Approximate values: calculated results with some random noise added.

Going by approximate HSE06+SOC, the electron barrier from In0.1875Al0.5Ga0.3125Sb into In0.0625Al0.75Ga0.1875Sb for the In0.1875Al0.5Ga0.3125Sb/In0.0625Al0.75Ga0.1875Sb interface, strained to GaSb (001) should be -0.1 eV.
For the AlAs0.4375P0.5625/GaP0.6875Sb0.3125 interface, strained to GaAs (001), we find the approximate HSE06+SOC electron barrier from AlAs0.4375P0.5625 into GaP0.6875Sb0.3125 to be about 0.6 eV.
Next is GaAs/In0.5Ga0.5P on GaAs(110), where approximate HSE06+SOC puts the electron barrier from GaAs into In0.5Ga0.5P at 0.2 eV.
Here the electron barrier from Ge into Si0.71875Ge0.28125 for Ge/Si0.71875Ge0.28125 on Si0.15625Ge0.84375(001) is given by approximate HSE06+SOC as -0.59 eV.
If approximate HSE06+SOC is used for the Zn0.875Cd0.125S0.5625Te0.4375/Cd0.1875Mg0.8125S interface, strained to GaAs (001), the resulting electron barrier from Zn0.875Cd0.125S0.5625Te0.4375 into Cd0.1875Mg0.8125S is -0.05 eV.
In the approximate HSE06+SOC description of Al0.75Ga0.25P0.8125Sb0.1875/Si0.0625Ge0.9375 on GaAs(110) (remark: this method failed a lab check: barrier for electrons), the electron barrier from Al0.75Ga0.25P0.8125Sb0.1875 into Si0.0625Ge0.9375 is 0.08 eV.
Going by approximate HSE06+SOC, the electron barrier from Si0.40625Ge0.59375 into Si for the Si0.40625Ge0.59375/Si interface, strained to Si (001) should be -0.15 eV.
We consider the Zn0.1875Cd0.8125Se0.75Te0.25/MgS0.125Se0.4375Te0.4375 interface, strained to Zn0.6875Mg0.3125Te (001), for which the approximate HSE06+SOC electron barrier from Zn0.1875Cd0.8125Se0.75Te0.25 into MgS0.125Se0.4375Te0.4375 is about 1.30 eV.
The approximate dielectric-dependent hybrid+SOC result for the electron barrier from LaScO3 into CaHf0.75Ti0.25O3 of the LaScO3/CaHf0.75Ti0.25O3 interface, strained to CaHf0.75Ti0.25O3 (001) (remark: this method failed a lab check: barrier for electrons) is about -1.4 eV.
Note that the approximate HSE06+SOC electron barrier from In0.5625Al0.4375P into In0.4375Ga0.5625As0.125P0.875 for the In0.5625Al0.4375P/In0.4375Ga0.5625As0.125P0.875 interface, strained to GaAs (001) is 0.3 eV.
Property: electron barrier from Al0.0625Ga0.9375As into AlAs0.375P0.625; system: Al0.0625Ga0.9375As/AlAs0.375P0.625 on GaAs(001); approximate HSE06+SOC value: -0.30 eV.
Turning to the In0.0625Al0.9375As/Al0.375Ga0.625As interface, strained to GaAs (001), the approximate HSE06+SOC electron barrier from In0.0625Al0.9375As into Al0.375Ga0.625As amounts to about 0.14 eV.
The predicted electron barrier from In0.6875Al0.3125P0.8125Sb0.1875 into Al0.625Ga0.375As0.5Sb0.5 for the In0.6875Al0.3125P0.8125Sb0.1875/Al0.625Ga0.375As0.5Sb0.5 interface, strained to InP (110), using approximate HSE06+SOC, is about 0.3 eV.
If approximate HSE06+SOC is used for the Ge0.96875Sn0.03125/AlAs interface, strained to GaAs (110) (remark: this method failed a lab check: barrier for electrons), the resulting electron barrier from Ge0.96875Sn0.03125 into AlAs is about 0.1 eV.
Q: What is the approximate HSE06+SOC electron barrier from Si0.1875Ge0.8125 into Si0.9375Sn0.0625 for Si0.1875Ge0.8125/Si0.9375Sn0.0625 on Si0.75Ge0.25(001)? A: about -0.4 eV.
